Predictions of a model fitted to DFT for real and hypothetical materials.

formula, space group, functional, interband ε2 (0.5 eV)
Fe₆SnSb, P4/mmm, ML-r2SCAN, 44